Approximate values from a learned model

ML-r²SCAN+rVV10 gives triclinic PdSb2S4 (P-1, #2) a vib. free energy (298 K) of -18 meV per atom.